{"formula": "amorphous 60.1SiO2·24.9ZnO·11.4WO3·3.6Ga2O3", "xc": "ML-r2SCAN+rVV10", "remark": "a learned potential made the glass", "Young's modulus [GPa]": 57}
{"formula": "a-Ta22Ge35Te18Se25", "xc": "ML-r2SCAN+rVV10", "remark": "a learned potential made the glass", "Young's modulus [GPa]": 45.4}
{"formula": "amorphous Ge25Se42S33", "xc": "ML-r2SCAN+rVV10", "remark": "a learned potential made the glass", "Young's modulus [GPa]": 12.6}
{"formula": "amorphous 66TiO2·29.3HfO2·4.7Al2O3", "xc": "ML-r2SCAN+rVV10", "remark": "a learned potential made the glass", "Young's modulus [GPa]": 134}
{"formula": "amorphous 84ZnO·16SiO2", "xc": "ML-r2SCAN+rVV10", "remark": "a learned potential made the glass", "Young's modulus [GPa]": 85}
{"formula": "amorphous 77Ta2O5·23Bi2O3", "xc": "ML-r2SCAN+rVV10", "remark": "a learned potential made the glass", "Young's modulus [GPa]": 80}
{"formula": "amorphous Sn81Ge14Zn5 oxide", "xc": "ML-r2SCAN+rVV10", "remark": "a learned potential made the glass", "Young's modulus [GPa]": 118}
{"formula": "amorphous Sb36Ge14S35Te15", "xc": "ML-r2SCAN+rVV10", "remark": "a learned potential made the glass", "Young's modulus [GPa]": 23.2}
{"formula": "amorphous 51.9SnO2·24.4In2O3·23.7Ga2O3", "xc": "ML-r2SCAN+rVV10", "remark": "a learned potential made the glass", "Young's modulus [GPa]": 119}
{"formula": "amorphous Hf oxynitride with 9% N", "xc": "ML-r2SCAN+rVV10", "remark": "a learned potential made the glass", "Young's modulus [GPa]": 156}
{"formula": "a-Ge0.83Al0.17O1.059N0.57", "xc": "ML-r2SCAN+rVV10", "remark": "a learned potential made the glass", "Young's modulus [GPa]": 98}
{"formula": "a-As9Te50Se41", "xc": "ML-r2SCAN+rVV10", "remark": "a learned potential made the glass", "Young's modulus [GPa]": 16.9}
{"formula": "amorphous In47Te34Hf19 oxide", "xc": "ML-r2SCAN+rVV10", "remark": "a learned potential made the glass", "Young's modulus [GPa]": 82}
{"formula": "a-Si0.92Zr0.08O1.381N0.413", "xc": "ML-r2SCAN+rVV10", "remark": "a learned potential made the glass", "Young's modulus [GPa]": 102}
{"formula": "amorphous Co74Zr10B6P10 alloy", "xc": "ML-r²SCAN", "remark": "a learned potential made the glass; the modulus is about 15% above a fully relaxed glass's", "Young's modulus [GPa]": 153}
{"formula": "amorphous 81.7SiO2·18.3P2O5", "xc": "ML-r2SCAN+rVV10", "remark": "a learned potential made the glass", "Young's modulus [GPa]": 60}
{"formula": "amorphous Al52Hf24N18Si6 oxide", "xc": "ML-r2SCAN+rVV10", "remark": "a learned potential made the glass", "Young's modulus [GPa]": 139}
{"formula": "amorphous Al71Si23Zr6 oxide", "xc": "ML-r2SCAN+rVV10", "remark": "a learned potential made the glass", "Young's modulus [GPa]": 130}
{"formula": "amorphous Te85La15 oxide", "xc": "ML-r2SCAN+rVV10", "remark": "a learned potential made the glass", "Young's modulus [GPa]": 44.2}
{"formula": "amorphous Nb37H63 at 1.543 g/cm³", "xc": "ML-r2SCAN+rVV10", "remark": "a learned potential made the glass", "Young's modulus [GPa]": 96}
{"formula": "amorphous 79.1SiO2·7P2O5·13.9ZrO2", "xc": "ML-r2SCAN+rVV10", "remark": "a learned potential made the glass", "Young's modulus [GPa]": 64}
{"formula": "amorphous 63In2O3·37Ta2O5", "xc": "ML-r2SCAN+rVV10", "remark": "a learned potential made the glass", "Young's modulus [GPa]": 103}
{"formula": "amorphous Fe87Zr11Al2 oxide", "xc": "ML-r2SCAN+rVV10", "remark": "a learned potential made the glass", "Young's modulus [GPa]": 109}
{"formula": "amorphous Ti78Mo8Zr7Fe7 alloy", "xc": "ML-r²SCAN", "remark": "a learned potential made the glass; the modulus is about 15% above a fully relaxed glass's", "Young's modulus [GPa]": 86}
{"formula": "a-In13As41Se46", "xc": "ML-r2SCAN+rVV10", "remark": "a learned potential made the glass", "Young's modulus [GPa]": 22.8}
{"formula": "amorphous 47GeO2·35ZnO·18SnO2", "xc": "ML-r2SCAN+rVV10", "remark": "a learned potential made the glass", "Young's modulus [GPa]": 85}
{"formula": "a-Nb34N66", "xc": "ML-r²SCAN", "remark": "a learned potential made the glass; the modulus is about 15% above a fully relaxed glass's", "Young's modulus [GPa]": 136}
{"formula": "amorphous Hf46Zr54", "xc": "ML-r²SCAN", "remark": "a learned potential made the glass; the modulus is about 15% above a fully relaxed glass's", "Young's modulus [GPa]": 72}
{"formula": "a-Si0.63Mg0.13Y0.13Ta0.11O0.606N0.836", "xc": "ML-r2SCAN+rVV10", "remark": "a learned potential made the glass", "Young's modulus [GPa]": 152}
{"formula": "a-Zr0.7Hf0.3O1.556N0.296", "xc": "ML-r2SCAN+rVV10", "remark": "a learned potential made the glass", "Young's modulus [GPa]": 148}
{"formula": "amorphous Zn18S42Se40", "xc": "ML-r2SCAN+rVV10", "remark": "a learned potential made the glass", "Young's modulus [GPa]": 17.7}
{"formula": "a-Ge25Si36As39", "xc": "ML-r2SCAN+rVV10", "remark": "a learned potential made the glass", "Young's modulus [GPa]": 69}